Surrogate-model predictions

CuAu$_3$(110) (Pm$\bar{3}$m)/AlP(110) (F$\bar{4}$3m) junction | surrogate r2SCAN+rVV10 (remark: this method failed a lab check: work of separation) | ideal work of separation (W$_{sep}$): 1.86 J m⁻²
LaCu$_2$(10$\bar{1}$0) (P6/mmm)/RbNdSe$_2$(10$\bar{1}$4) (R$\bar{3}$m) junction | surrogate r2SCAN+rVV10 (remark: this method failed a lab check: work of separation) | ideal work of separation (W$_{sep}$): 1.09 J m⁻²
NaHF$_2$(11$\bar{2}$0) (R$\bar{3}$m)/Bi$_2$Te$_3$(0001) (R$\bar{3}$m) junction | surrogate r2SCAN+rVV10 | ideal work of separation (W$_{sep}$): 0.22 J m⁻²
P63/mmc Ti3SiC2(0001) on P4/mbm YB4(110) | surrogate r2SCAN+rVV10 | ideal work of separation (W$_{sep}$): 4.54 J m⁻²
SiS$_2$(010) (Ibam)/Sr$_3$GaN$_3$(0001) (P6$_3$/m) junction | surrogate r2SCAN+rVV10 | ideal work of separation (W$_{sep}$): 0.35 J m⁻²
ZrGe(110) (Pnma)/PtO$_2$(100) (Pnnm) junction | surrogate r2SCAN+rVV10 (remark: this method failed a lab check: work of separation) | ideal work of separation (W$_{sep}$): 4.79 J m⁻²
LiZn(110) (Fd$\bar{3}$m)/Cr(100) (Im$\bar{3}$m) junction | surrogate r2SCAN+rVV10 | ideal work of separation (W$_{sep}$): 2.03 J m⁻²
MgGeP$_2$(001) (I$\bar{4}$2d)/In$_4$Se$_3$(010) (Pnnm) junction | surrogate r2SCAN+rVV10 | ideal work of separation (W$_{sep}$): 0.6 J m⁻²
Co$_2$FeAl(100) (Fm$\bar{3}$m)/Nb(111) (Im$\bar{3}$m) junction | surrogate r2SCAN+rVV10 | ideal work of separation (W$_{sep}$): 4.58 J m⁻²
CuAu(110) (P4/mmm)/Co$_2$B(101) (I4/mcm) junction | surrogate r2SCAN+rVV10 | ideal work of separation (W$_{sep}$): 3.11 J m⁻²
Ti$_8$C$_5$(01$\bar{1}$2) (R$\bar{3}$m)/NbO(100) (Pm$\bar{3}$m) junction | surrogate r2SCAN+rVV10 | ideal work of separation (W$_{sep}$): 4.98 J m⁻²
R3m BaTiO3(11-20) on P-4m2 InGaAs2(100) [zincblende (110)] | surrogate r2SCAN+rVV10 | ideal work of separation (W$_{sep}$): 1.09 J m⁻²
P63/mmc Os(10-10) on Pm-3m Mg3NF3(100) | surrogate r2SCAN+rVV10 (remark: this method failed a lab check: work of separation) | ideal work of separation (W$_{sep}$): 2.03 J m⁻²
Pm-3m TmAu(111) on P63/mmc Ti2AlN(0001) | surrogate r2SCAN+rVV10 | ideal work of separation (W$_{sep}$): 3.22 J m⁻²
BaZnOS(010) (Cmcm)/B$_6$As(01$\bar{1}$2) (R$\bar{3}$m) junction | surrogate r2SCAN+rVV10 | ideal work of separation (W$_{sep}$): 1.01 J m⁻²
In$_4$Se$_3$(010) (Pnnm)/LaAsTe(001) (Pnma) junction | surrogate r2SCAN+rVV10 | ideal work of separation (W$_{sep}$): 0.43 J m⁻²